Machine-learning estimates (not calculations).

ScAlCO(01-12) covered by ZrS2(0001) by ML-r2SCAN+rVV10 with HSE06 band edges -> valence band offset ΔE_v (positive if lower in ScAlCO) -1.27 eV
BaLa2MgSe5 in Pnma, at 300 K by ML-r2SCAN+rVV10 -> monoisotopic lattice thermal conductivity 1.17 W/mK
Ba5Sr5Al5Ga4Sn5 in C2/m by ML-r²SCAN -> shear modulus μ 25.8 GPa
Zn7P10 in Fdd2, no. 43, phosphorus-site sulfur by ML-r2SCAN with HSE06 band edges (remark: further charges may be stable) -> trap level E_t − E_v (0/+) 2.08 eV
Fe(110)–thortveitite-structured Sc2Si2O7(110) interface by ML-r2SCAN+rVV10 (remark: this method failed a lab check) -> work of separation 1.24 J/m²
Mo2B/AlN(0001) interface by ML-r²SCAN -> interface energy E_int 3.05 J/m²
Cr9Bi8 in P-6m2, no. 187 by ML-r²SCAN -> E_form 0.14 eV per atom
CaFe5Si3 in P4/mmm, no. 123 by ML-r²SCAN -> Drude plasma energy ħΩ_p 3.28 eV